Estimates, from a fitted model

For each compound: ML-estimated highest phonon frequency [THz]; ML-estimated Debye temperature [K]; ML-estimated formation enthalpy [eV/atom]; ML-estimated average volume per atom [Å³]; ML-estimated Young's modulus [gigapascals]
Cs<sub>2</sub>NaY<sub>0.98</sub>Cr<sub>0.02</sub>Cl<sub>6</sub>, 8.5 200 -2.5 31 28.6
trigonal Na<sub>1.98</sub>Cs<sub>0.02</sub>PtC<sub>2</sub> (P-3m1, No. 164), 56 271 -0.06 18.7 59
PbPt<sub>2</sub>S<sub>4</sub>, 11 210 -0.41 20 68
triclinic Br<sub>3</sub>I (P-1, No. 2), 7.3 112 -0.17 35 14.1
orthorhombic CaIr<sub>0.28</sub>Sn<sub>0.72</sub>S<sub>3</sub> (Cmcm, No. 63), 12 277 -1.2 22 66
NdFeS<sub>3</sub>, 11 306 -1.5 19.6 94
Na<sub>2</sub>La<sub>2</sub>Zr<sub>3</sub>O<sub>10</sub>, 23 485 -3.5 14.0 167
ordered RbTe<sub>0.5</sub>S<sub>1.5</sub>, 12 154 -0.8 33 19.9
Na2Zn(TeO4)2, 24 376 -1.5 12.5 97
LiZnF<sub>3</sub>, 16 464 -2.9 10.3 97
monoclinic Mg<sub>2</sub>Nb<sub>2</sub>O<sub>7</sub> (C2/m, No. 12), 28 472 -3.0 12.8 142
Cu<sub>0.3</sub>Ag<sub>0.7</sub>Te<sub>2</sub>Cl, 6.6 155 -0.32 28 29.2
Ga<sub>0.8</sub>Al<sub>0.2</sub>, 8.6 284 -0.05 18.7 76
Rb<sub>2</sub>FeCl<sub>4</sub>, 8.3 194 -1.8 29 24.1
RbTmF4, 14 273 -4.0 16.9 57
TiIO, 17 222 -2.2 21 60